Estimates, from a fitted model

# ML-estimated atomic volume [Å³]; ML-estimated highest zone-center phonon frequency [cm⁻¹]; ML-estimated heat conductivity [W/(m K)]; ML-estimated heat of formation [eV/atom]; ML-estimated modulus of compression [gigapascals]
SrCdTe₂F₇: 17.95, 488, 0.79, -2.48, 37.6
Cs4Pt3Cl10: 31.5, 342, 0.68, -1.43, 11.9
Nd₂ZnRhO₆: 12.12, 641, 2.81, -2.55, 169
VIr₄ON₄: 10.69, 780, 16.0, -0.23, 317
MoCl6 (R-3): 25.7, 456, 1.40, -0.87, 11.6
Pr₀.₉Gd₀.₁B₃O₆: 10.31, 1458, 4.09, -3.09, 135
Gd6Tc2I2O21: 13.98, 854, 1.50, -2.54, 109
Rb2HfCl0.04F5.96: 17.45, 586, 1.43, -3.68, 23.6
RbSm₂CuO₄: 16.69, 647, 1.86, -2.78, 99
SbAu₂O₄F: 14.09, 767, 2.99, -0.84, 95
Na₃Pr₁₄Sn₆O₃₆: 14.14, 684, 1.86, -3.08, 140
MgBr₅: 31.6, 322, 0.89, -0.90, 11.0
Na₂BaAsO₄F: 14.77, 888, 1.63, -2.48, 57
Cs₃PS₃O: 31.4, 941, 0.493, -1.55, 16.9
Nb₂H₈C₆Br₈O₅: 17.70, 3040, 1.53, -0.74, 11.3
ZrZn₃: 16.53, 222, 39.5, -0.36, 100
tetragonal Sr₀.₈₄Ba₀.₁₆ZrO₃ (P4mm, No. 99): 14.05, 752, 3.63, -3.68, 150
Cs₃H₇Os: 19.51, 1727, 1.14, -0.29, 15.6
PSiAu (F-43m): 19.55, 558, 8.0, -0.21, 89
Ce3.97La0.03PtCd: 29.3, 167, 0.82, -0.55, 45.4
Eu₁₀Mn₆Rh₁₃: 19.22, 218, 11.7, -0.47, 97
triclinic C₈H₄BrCuB₂O (P-1, No. 2): 12.76, 3401, 3.24, -0.15, 14.4
Mg2Co3H29N7Cl7O7: 10.41, 2978, 1.71, -0.91, 26.0
NiSb₃: 23.1, 230, 21.3, -0.17, 88